Learned estimates of DFT results for real and hypothetical materials

At the ML-r2SCAN meta-GGA level, AuBa3La in Cm, monoclinic shows a bandgap calculated with spin–orbit coupling (SOC) of 0.00 eV.